Surrogate-model predictions

Task: estimate the ML-r²SCAN+rVV10 result for a film of orthorhombic PdF4(010) on trigonal SiO2(10-10).
Answer: W_sep 2.6 J/m^2

Task: estimate the ML-r²SCAN+rVV10 result for a film of CsCl-type HoHg(110) on orthorhombic IrSi(101).
Answer: W_sep 2.8 J/m^2

Task: estimate the ML-r²SCAN+rVV10 result for a film of hexagonal BaAg5(10-10) on trigonal BaZnO2(10-10) (remark: this method failed a lab check: work of separation).
Answer: W_sep 1.5 J/m^2

Task: estimate the ML-r²SCAN+rVV10 result for rock salt-structured KCl(001) with a Ca(001) overlayer (remark: this method failed a lab check: a work of adhesion's change between two substrates).
Answer: W_sep 0.2 J/m^2